Within ML-DFT (r2SCAN), amorphous Ni81Sn14Mg5 (remark: a learned potential made the glass) is found to have an average atomic coordination of 12.0.
amorphous Ge21Sb36S43 was studied in ML-r2SCAN+rVV10 (remark: a learned potential made the glass), where its average atomic coordination equals 2.8.
amorphous Ga6Ge12Se82 was studied in ML-r2SCAN+rVV10 (remark: a learned potential made the glass), where its average atomic coordination equals 2.4.
amorphous Ge26P4Se37S33 was studied in ML-r2SCAN+rVV10 (remark: a learned potential made the glass), where its average atomic coordination equals 2.6.
Within ML-DFT (r2SCAN), amorphous Ni57Zr36B7 (remark: a learned potential made the glass) is found to have an average atomic coordination of 11.7.
amorphous Ni73Zr15B12 was studied in ML-DFT (r2SCAN) (remark: a learned potential made the glass), where its average atomic coordination equals 11.8.
amorphous Si11B18C71 (density 2.778 g/cm³) was studied in ML-r2SCAN+rVV10 (remark: a learned potential made the glass; the potential biases the coordination), where its average atomic coordination equals 3.7.
Within ML-r2SCAN+rVV10, amorphous Si40C60 (density 2.506 g/cm³) (remark: a learned potential made the glass; the potential biases the coordination) is found to have an average atomic coordination of 3.6.
amorphous Ga27S68Sc5 was studied in ML-r2SCAN+rVV10 (remark: a learned potential made the glass), where its average atomic coordination equals 3.1.
Within ML-r2SCAN+rVV10, amorphous Ge24Se58S18 (remark: a learned potential made the glass) is found to have an average atomic coordination of 2.5.
amorphous Ni66Ir23P11 was studied in ML-DFT (r2SCAN) (remark: a learned potential made the glass), where its average atomic coordination equals 11.9.
Within ML-r2SCAN+rVV10, amorphous Sb40Te25S35 (remark: a learned potential made the glass) is found to have an average atomic coordination of 2.5.
Within ML-r2SCAN+rVV10, amorphous Nb97B3 at 3.324 g/cm³ (remark: a learned potential made the glass; the potential biases the coordination) is found to have an average atomic coordination of 8.8.
Within ML-r2SCAN+rVV10, amorphous Sn51P8Ge7Te34 (remark: a learned potential made the glass) is found to have an average atomic coordination of 3.3.
amorphous Ga12Ge18Si17Te53 was studied in ML-r2SCAN+rVV10 (remark: a learned potential made the glass), where its average atomic coordination equals 3.0.
Within ML-DFT (r2SCAN), amorphous Zr45Ni37Te18 (remark: a learned potential made the glass) is found to have an average atomic coordination of 10.6.
Within ML-r2SCAN+rVV10, amorphous W18Na13As28Se41 (remark: a learned potential made the glass) is found to have an average atomic coordination of 4.1.
Within ML-DFT (r2SCAN), amorphous Co23B19P58 (remark: a learned potential made the glass) is found to have an average atomic coordination of 6.6.
amorphous W37Al28Ni25Co10 was studied in ML-DFT (r2SCAN) (remark: a learned potential made the glass), where its average atomic coordination equals 12.5.
Within ML-r2SCAN+rVV10, amorphous Si37P41O17H5 (density 2.987 g/cm³) (remark: a learned potential made the glass; the potential biases the coordination) is found to have an average atomic coordination of 3.7.
amorphous Mo87Hf8Fe5 was studied in ML-DFT (r2SCAN) (remark: a learned potential made the glass), where its average atomic coordination equals 12.9.
amorphous P52Zn21Se27 was studied in ML-r2SCAN+rVV10 (remark: a learned potential made the glass), where its average atomic coordination equals 3.4.
Within ML-r2SCAN+rVV10, amorphous As35Sb31S34 (remark: a learned potential made the glass) is found to have an average atomic coordination of 2.7.
amorphous Fe48Co33Y19 was studied in ML-DFT (r2SCAN) (remark: a learned potential made the glass), where its average atomic coordination equals 12.2.
amorphous Ga20As21Se59 was studied in ML-r2SCAN+rVV10 (remark: a learned potential made the glass), where its average atomic coordination equals 2.8.
Within ML-DFT (r2SCAN), amorphous Mo52Ir41Co7 (remark: a learned potential made the glass) is found to have an average atomic coordination of 12.3.
Within ML-r2SCAN+rVV10, amorphous Hf18Si82 (density 2.301 g/cm³) (remark: a learned potential made the glass; the potential biases the coordination) is found to have an average atomic coordination of 4.8.
amorphous Si49N38O13 (density 2.878 g/cm³) was studied in ML-r2SCAN+rVV10 (remark: a learned potential made the glass; the potential biases the coordination), where its average atomic coordination equals 3.3.
amorphous Fe66W20Si14 was studied in ML-DFT (r2SCAN) (remark: a learned potential made the glass), where its average atomic coordination equals 12.6.
amorphous Si69N6O4H21 (density 2.010 g/cm³) was studied in ML-r2SCAN+rVV10 (remark: a learned potential made the glass; the potential biases the coordination), where its average atomic coordination equals 3.8.
amorphous Bi83Ge3Se14 was studied in ML-r2SCAN+rVV10 (remark: a learned potential made the glass), where its average atomic coordination equals 4.4.
Within ML-DFT (r2SCAN), amorphous Fe52Ta45Ge3 (remark: a learned potential made the glass) is found to have an average atomic coordination of 12.6.